Within ML-DFT (r2SCAN), YAl3Zr (P21/m) is found to have a volume-normalized absorption cross section of a small nanosphere in water (700–1350 nm) of 4.95 μm²/μm³.
Within ML-r2SCAN+rVV10 and r2SCAN, Al$_{2}$MgTe$_{2}$S$_{2}$ (P2$_{1}$3) is found to have a C$_{12}$ of 29 GPa.
Cs$_{4}$AgIr (I4/mcm) was studied in ML-DFT (r2SCAN), where its imaginary part of the interband dielectric function at 2 eV equals 5.22.
Within ML-DFT (r2SCAN), Al$_{6}$AuLa$_{12}$ (Im$\bar{3}$) is found to have a bulk/shear modulus ratio of 2.45.
Within ML-DFT (r2SCAN), V$_{5}$N$_{6}$ (P6$_{3}$/mcm) is found to have a reflectivity at 633 nm of 52.4 %.
Rb$_{5}$K$_{2}$Cs$_{5}$H$_{12}$ (Pnnm) was studied in ML-r2SCAN+rVV10, where its gap to the next-higher conduction band equals 0.05 eV.
MoCrBaTe$_{4}$ (P1) was studied in ML-DFT (r2SCAN), where its electronic DOS at the Fermi energy equals 0.219 per eV per atom.
AlCo$_{2}$Si (P4/mmm) was studied in ML-DFT (r2SCAN), where its Fermi-level density of states g(E$_{F}$) in the presence of SOC equals 0.253 per eV per atom.
ZnSnNAs (Cc) was studied in ML-r2SCAN + SOC, where its SOC-corrected r2SCAN band gap equals 0.09 eV.
WZr3N4 (Pm-3m) was studied in ML-DFT (r2SCAN), where its bulk modulus under hydrostatic loading equals 287 GPa.
Within ML-DFT (r2SCAN), SnAu$_{2}$Mg (P4/mmm) is found to have an imaginary part of the interband dielectric function at 0.5 eV of 74.
LaCs$_{3}$At$_{6}$ (P4$_{2}$/m) was studied in ML-r2SCAN+rVV10, where its vibrational contribution to the free energy at 600 K equals -310 meV per atom.